Surrogate-model predictions

crystal & theory & remark & interfacial work of separation [J/m2] \\
\hline
YMg(100) [Pm-3m]/Ru(0001) [P63/mmc] interface & ML-r²SCAN+rVV10 & - & 3.5 \\
P213 RhSi(100) on I41md NbAs(101) & ML-r²SCAN+rVV10 & - & 2.5 \\
Cu3Au(110) [Pm-3m]/ZnF2(110) [P42/mnm] interface & ML-r²SCAN+rVV10 & this method failed a lab check: work of separation & 0.8 \\
P63mc KSnAs(10-10) on P4/nmm PbClF(001) & ML-r²SCAN+rVV10 & - & 0.4 \\
I4/mcm Fe2B(001) on P-6m2 MoP(10-10) & ML-r²SCAN+rVV10 & - & 4.8 \\
PrMg(110) [Pm-3m]/WN(10-10) [P-6m2] interface & ML-r²SCAN+rVV10 & - & 2.8 \\
FeSn(0001) [P6/mmm]/Si(100) [Fd-3m] interface & ML-r²SCAN+rVV10 & this method failed a lab check: work of separation & 2.8 \\
AlSb(100) [F-43m]/RbH(110) [Fm-3m] interface & ML-r²SCAN+rVV10 & - & 1.1 \\